Machine-learning estimates, not calculations

[estimated r2SCAN+rVV10] CrSi2(10-10) (P6222) with a RuO2(100) (P42/mnm) overlayer (remark: this method failed a lab check: work of separation): work of separation (WoS) = 4.05 J m⁻²
[estimated r2SCAN+rVV10] LaSeF(10-10) (P63/mmc) with a Ti3InN(100) (Pm-3m) overlayer (remark: this method failed a lab check: work of separation): work of separation (WoS) = 0.82 J m⁻²
[estimated r2SCAN+rVV10] V3S(110) (I-42m) with a TiW(100) (Fd-3m) [bcc (100)] overlayer: work of separation (WoS) = 4.85 J m⁻²
[estimated r2SCAN+rVV10] CdBr2(0001) (P63mc) with an Er(10-10) (P63/mmc) overlayer (remark: this method failed a lab check: work of separation): work of separation (WoS) = 1.66 J m⁻²
[estimated r2SCAN+rVV10] Pnma GdGaO3(001) on P-4m2 Si3Ge(112) [diamond structure (110)]: work of separation (WoS) = 2.09 J m⁻²
[estimated r2SCAN+rVV10] ZrIr3(111) (Pm-3m) with a TaSi2(0001) (P6422) overlayer: work of separation (WoS) = 5.34 J m⁻²
[estimated r2SCAN+rVV10] ZrO2(110) (Fm-3m) with a Ta2N(0001) (P-31m) overlayer (remark: this method failed a lab check: work of separation): work of separation (WoS) = 2.61 J m⁻²
[estimated r2SCAN+rVV10] film of Pd(001) on TiAl-ended Ti3AlC(111) (remark: this method has passed no lab check, and failed one on pairs that react): interfacial cleavage energy = 5.18 J m⁻²